Q: What does ML-r2SCAN with HSE06 band edges give for the point defect C_{P} in lithium holmium phosphide Li3HoP2 (#164) (remark: further charges may be stable; 4f levels left out)?
A: The transition level above valence band (0/-1) is 0.0 eV.

Q: What does ML-DFT-r2SCAN give for the (0001) surface of Hf5In2B8 (P-6m2)?
A: The work function is 4.2 eV.

Q: What does ML-DFT-r2SCAN give for the (112) surface of La4Al4Co3Ge8Pt (I4mm)?
A: The surface energy is 1.2 J/m².

Q: What does ML-r2SCAN+rVV10 give for the (10-1) face of lithium barium gallium oxide LiBa2GaO4 (#11)?
A: The surface energy is 0.9 J/m².

Q: What does ML-DFT-HSE06 give for the point defect Sr_{Ag} in silver cadmium indium selenide AgCd2InSe4 (#121) (remark: further charges may be stable)?
A: The transition level above valence band (+1/0) is 1.2 eV.

Task: estimate the ML-HSE06 with spin–orbit coupling result for Si0.75Ge0.25/Si on Ge(110) (remark: this method failed a lab check).
Answer: hole barrier from the first layer into the second 0.1 eV

Q: What does ML-r2SCAN+rVV10 give for amorphous Si23.3Y4.2Al3.9B3.9O64.7 (remark: a learned potential made the glass)?
A: The Young's modulus is 67 GPa.

Task: estimate the ML-r2SCAN+rVV10 with HSE06 band edges result for monolayer Sb2Te3 on Ru(10-11) (remark: this method failed a lab check).
Answer: electron barrier -0.2 eV

Task: estimate the ML-DFT-HSE06 result for BiZnO(PO4) (P31).
Answer: estimated band gap 5.0 eV

Task: estimate the ML-DFT-r2SCAN result for amorphous Ta71Y25Ti4 oxide (remark: a learned potential made the glass).
Answer: static dielectric constant 19

Task: estimate the ML-r2SCAN+rVV10 result for the (001) surface of ZnBe4Te5 (I-4m2).
Answer: surface energy 0.7 J/m²

Q: What does ML-DFT-r2SCAN give for the Nb-Mo-Rh compound NbMoRh6 (#187)?
A: The estimated band gap is 0.0 eV.

Task: estimate the ML-DFT-r2SCAN result for WY on a ZrO2 substrate (remark: a learned potential made the glass).
Answer: unrelaxed work of separation 4.0 J/m²

Q: What does ML-DFT-r2SCAN give for Gd2TiNb2ZnGe2N10 (Pnma)?
A: The energy of formation is -1.0 eV per atom.

Task: estimate the ML-r2SCAN+rVV10 result for C18H20CuB6F14 (#2).
Answer: mean electron mass 22 electron masses

Q: What does ML-DFT-r2SCAN give for amorphous Ga24.3Sn13.1O62.6 (remark: a learned potential made the glass)?
A: The static dielectric constant is 13.

Q: What does ML-r2SCAN+rVV10 give for the Ba6S5Se (30-34) surface (#189)?
A: The surface energy is 0.6 J/m².

Q: What does ML-DFT-HSE06 give for the point defect Te_{Hg} in mercury zinc telluride HgZnTe2 (#31) (remark: further charges may be stable)?
A: The transition level above valence band (+1/0) is 0.1 eV.

Q: What does ML-r2SCAN with HSE06's shift give for amorphous Al43Hf38Ti19 oxide (remark: a learned potential made the glass; this method failed a lab check)?
A: The estimated Tauc gap is 4.3 eV.

Q: What does ML-DFT-r2SCAN give for the cobalt gallium nitride CoGa4N5 (#115)?
A: The plasma frequency is 1.7 eV.

Q: What does ML-DFT-r2SCAN give for the Sc-Ti-Ru compound ScTi2Ru (#71)?
A: The plasma frequency is 3.7 eV.

Task: estimate the ML-r2SCAN+rVV10 with HSE06 band edges result for an orthorhombic ZnSiN2 (100)/monoclinic As2Te3 (100) stack.
Answer: valence offset (film less substrate) -1.5 eV

Task: estimate the ML-r2SCAN+rVV10 result for PbAs2Te4 (C2/c).
Answer: hole mass 0.4 m_e

Q: What does ML-DFT-r2SCAN give for V3W4Cr (P4/mmm)?
A: The energy of formation is 0.0 eV per atom.

Task: estimate the ML-DFT-HSE06 result for BeGeLi2O4 (#82).
Answer: static permittivity 7

Q: What does ML-DFT-r2SCAN give for paired Ni-on-Al and Al-on-Ni antisites in Mg-Ni-Al compound MgNiAl3 (#62) (charge: 0)?
A: The energy to exchange two nearby atoms is 1.7 eV.

Task: estimate the ML-r2SCAN+rVV10 with HSE06 band edges result for a zinc-blende ZnTe (110)/trigonal SrMg2As2 (0001) stack.
Answer: valence offset (film less substrate) -0.2 eV

Q: What does ML-r2SCAN+rVV10 with HSE06 band edges give for a monoclinic NbSb2 (10-1) contact to tetragonal AgAlSe2 (110) (remark: this method failed a lab check)?
A: The electron barrier is 1.0 eV.

Q: What does ML-DFT-HSE06 give for the point defect Hf_{La} in lanthanum zirconium oxide La4Zr3O12 (#1) (remark: further charges may be stable)?
A: The transition level above valence band (0/-1) is 5.0 eV.

Q: What does ML-DFT-r2SCAN give for Ga9IrNb3V7Zn9 (#6)?
A: The estimated band gap is 0.0 eV.

Task: estimate the ML-DFT-r2SCAN result for the Sc-Zn-Al compound ScZn2Al2 (#139).
Answer: estimated band gap 0.0 eV

Q: What does ML-DFT-r2SCAN give for CoCrVO5 (C2/c)?
A: The bulk modulus is 150 GPa.